Estimates, from a fitted model

For each compound: ML-estimated volume per atom [Å³]; ML-estimated Debye characteristic temperature [kelvin]; ML-estimated enthalpy of formation [eV/atom]; ML-estimated bulk modulus B [GPa]
rubidium holmium iodide Rb3Ho2I9 is 44, 110, -1.66, 12.1
Cu2Mg2O12RbV3 is 12.7, 450, -2.28, 76
CK3NbO8 (Cm) is 15.3, 290, -1.90, 32.4
H2O5ScV is 11.1, 460, -2.37, 63
Ba2ErTaO6 is 15.0, 430, -3.52, 157
ScS6O8 is 17.0, 290, -1.46, 18.8
ILi3N2O6 is 12.7, 280, -1.00, 26.2
Ge2H2K2O8Ti is 13.3, 400, -2.12, 51
NiO6Pb2Te is 12.7, 300, -1.28, 120
GaNdO9Si2Te is 13.3, 420, -2.66, 90
Br14HfNb2O2Se8 is 30, 130, -0.87, 12.7
As0.75Sb0.25 (R-3m) is 24, 260, -0.04, 46.5
O2Sc2Se is 14.4, 480, -3.31, 128
Cr2F2GeO3 is 11.9, 440, -2.31, 86
manganese niobium sulfide MnNb3S4 is 17.0, 350, -1.12, 110
AgBa4ClO4 is 23, 220, -2.54, 53
intermetallic Er5Ga4Pt2 is 21, 250, -0.95, 93
Br3CeO9 is 15.5, 240, -0.68, 30.7
I3Nd3Si is 34, 170, -1.39, 32.2
KFeCu0.8Rb0.2P2O8 is 13.1, 420, -2.22, 58
intermetallic Co2Ga12Ni is 15.9, 330, -0.24, 93
Tl0.15Dy0.85 is 30, 170, -0.23, 47.6
Pb0.4Sr0.6BrF is 22, 200, -2.70, 42.8
praseodymium thulium sulfide PrTmS3 (Pnma) is 23, 280, -2.36, 80